# Surrogate-model predictions for materials that may not exist

Crystal  Theory  Remark  Predicted band gap energy by the Tauc method [eV]
amorphous Hf₀.₅₃B₀.₂₄Mg₀.₂₃O₁.₆₅  ML-r2SCAN with HSE06's shift  a learned potential made the glass; this method failed a lab check  5.7
amorphous hafnium yttrium silicon oxynitride (Y/(Hf+Y+Si) = 0.27, Si/(Hf+Y+Si) = 0.08, N/(N+O) = 0.35)  ML-r2SCAN with HSE06's shift  a learned potential made the glass; this method failed a lab check  3.6
amorphous La₀.₄₉Zr₀.₃₉Na₀.₁₂O₁.₅₇  ML-r2SCAN with HSE06's shift  a learned potential made the glass; this method failed a lab check  5.2
amorphous Si59Al30Ca11 oxynitride with 45% N  ML-r2SCAN with HSE06's shift  a learned potential made the glass; this method failed a lab check  5.2
amorphous Ge₀.₉₁Si₀.₀₉O₂  ML-r2SCAN with HSE06's shift  a learned potential made the glass; this method failed a lab check  5.0
amorphous Si₀.₅₁Li₀.₃₆Ti₀.₁₃O₁.₄₆  ML-r2SCAN with HSE06's shift  a learned potential made the glass; this method failed a lab check  4.6
amorphous Ge₀.₁₃As₀.₁₆Te₀.₁₃Se₀.₅₈  ML-r2SCAN with HSE06's shift  a learned potential made the glass; this method failed a lab check  1.4
amorphous Al₀.₈₄B₀.₁₆O₁.₅  ML-r2SCAN with HSE06's shift  a learned potential made the glass; this method failed a lab check  5.9
amorphous Si82Zr12B6 oxynitride with 26% N  ML-r2SCAN with HSE06's shift  a learned potential made the glass; this method failed a lab check  4.4
amorphous Al₀.₅₇Sr₀.₃₄Si₀.₀₉O₁.₃₈  ML-r2SCAN with HSE06's shift  a learned potential made the glass; this method failed a lab check  5.4
amorphous Te₀.₆₆Y₀.₂₅Si₀.₀₉O₁.₈₈  ML-r2SCAN with HSE06's shift  a learned potential made the glass; this method failed a lab check  3.8
amorphous Si₀.₈₆B₀.₀₉Ba₀.₀₅O₁.₉₁  ML-r2SCAN with HSE06's shift  a learned potential made the glass; this method failed a lab check  7.3
amorphous Ge₀.₁₉Si₀.₀₉As₀.₂₆Te₀.₄₆  ML-r2SCAN with HSE06's shift  a learned potential made the glass; this method failed a lab check  0.7
amorphous aluminum hafnium lanthanum oxynitride (Hf/(Al+Hf+La) = 0.35, La/(Al+Hf+La) = 0.22, N/(N+O) = 0.47)  ML-r2SCAN with HSE06's shift  a learned potential made the glass; this method failed a lab check  3.7
amorphous W₀.₁₄Te₀.₅₈Se₀.₂₈  ML-r2SCAN with HSE06's shift  a learned potential made the glass; this method failed a lab check  0.8
amorphous N58Ta15Sc14Si13 oxide  ML-r2SCAN with HSE06's shift  a learned potential made the glass; this method failed a lab check  4.5
amorphous Sn₀.₀₆Te₀.₄S₀.₅₄  ML-r2SCAN with HSE06's shift  a learned potential made the glass; this method failed a lab check  0.8
amorphous As₀.₆₃Te₀.₃₇  ML-r2SCAN with HSE06's shift  a learned potential made the glass; this method failed a lab check  0.7
amorphous Bi₀.₄₄Ga₀.₀₆Se₀.₄₆S₀.₀₄  ML-r2SCAN with HSE06's shift  a learned potential made the glass; this method failed a lab check  1.1
amorphous Al34Si13Sb53  ML-r2SCAN with HSE06's shift  a learned potential made the glass; this method failed a lab check  1.1
amorphous Si96Zr4 oxide  ML-r2SCAN with HSE06's shift  a learned potential made the glass; this method failed a lab check  6.6
amorphous La₀.₅₄Nb₀.₄₆O₁.₉₆  ML-r2SCAN with HSE06's shift  a learned potential made the glass; this method failed a lab check  4.7
amorphous boron magnesium oxynitride (Mg/(B+Mg) = 0.4, N/(N+O) = 0.32)  ML-r2SCAN with HSE06's shift  a learned potential made the glass; this method failed a lab check  5.3
amorphous La47As16S37  ML-r2SCAN with HSE06's shift  a learned potential made the glass; this method failed a lab check  2.3
amorphous Sb69Mg20Ge11 oxide  ML-r2SCAN with HSE06's shift  a learned potential made the glass; this method failed a lab check  3.0
amorphous silicon magnesium oxynitride (Mg/(Si+Mg) = 0.34, N/(N+O) = 0.6)  ML-r2SCAN with HSE06's shift  a learned potential made the glass; this method failed a lab check  4.8
amorphous Ta₀.₄₇As₀.₁₁Sb₀.₂Se₀.₂₂  ML-r2SCAN with HSE06's shift  a learned potential made the glass; this method failed a lab check  2.0
amorphous Nb₀.₉₄Ge₀.₀₆O₂.₄₇  ML-r2SCAN with HSE06's shift  a learned potential made the glass; this method failed a lab check  4.2
amorphous silicon boron strontium magnesium oxynitride (B/(Si+B+Sr+Mg) = 0.22, Sr/(Si+B+Sr+Mg) = 0.13, Mg/(Si+B+Sr+Mg) = 0.08, N/(N+O) = 0.42)  ML-r2SCAN with HSE06's shift  a learned potential made the glass; this method failed a lab check  5.1
amorphous Si₀.₈₅Ca₀.₁₁Zr₀.₀₄O₁.₈₉  ML-r2SCAN with HSE06's shift  a learned potential made the glass; this method failed a lab check  6.2
amorphous Si62B16Zr12Al10 oxide  ML-r2SCAN with HSE06's shift  a learned potential made the glass; this method failed a lab check  6.1
amorphous Zr₀.₉Ge₀.₁O₂  ML-r2SCAN with HSE06's shift  a learned potential made the glass; this method failed a lab check  5.1